Estimates for ideal, clean interfaces

Formula & Functional & Remark & Work of separation [J/m^2] \\
\hline
orthorhombic BaCO$_3$(100) with a hexagonal Nb$_5$N$_6$(0001) overlayer & ML-predicted r2SCAN+rVV10 & this method failed a lab check: work of separation & 1.5 \\
hexagonal Ta$_4$AlC$_3$(0001) with a cubic YRh$_2$(111) overlayer & ML-predicted r2SCAN+rVV10 & - & 3.76 \\
orthorhombic FeP$_2$(101) with a hexagonal MoC(10$\bar{1}$0) overlayer & ML-predicted r2SCAN+rVV10 & this method failed a lab check: work of separation & 3.84 \\
tetragonal Bi$_2$O$_2$Te(112) with a cubic Pd(100) overlayer & ML-predicted r2SCAN+rVV10 & this method failed a lab check: work of separation & 2.03 \\
rhombohedral NaTmS$_2$(0001) with a tetragonal MoSi$_2$(110) overlayer & ML-predicted r2SCAN+rVV10 & this method failed a lab check: work of separation & 0.38 \\
cubic NdPt$_2$(110) with a cubic YPt$_2$(110) overlayer & ML-predicted r2SCAN+rVV10 & - & 3.87 \\
hexagonal TaGe$_2$(10$\bar{1}$0) with a cubic ZrRh$_3$(110) overlayer & ML-predicted r2SCAN+rVV10 & - & 4.42 \\
tetragonal MoB(001) with a monoclinic Ni$_3$Sn$_4$(001) overlayer & ML-predicted r2SCAN+rVV10 & - & 2.75 \\